Surrogate-model predictions

Compound & System & Functional & Remark & Result \\
\hline
3C-SiC & N-Al pair (N$_{i}$–Al$_{Si}$) & surrogate HSE06 & - & complex binding energy (E$_F$ at the VBM, positive = bound) 1.38 eV \\
baddeleyite-type HfO$_2$ & N-Lu pair (N$_{O}$–Lu$_{Hf}$) & surrogate HSE06 & shallow levels aren't counted & ε(2+/3+) − E$_v$ 1.52 eV \\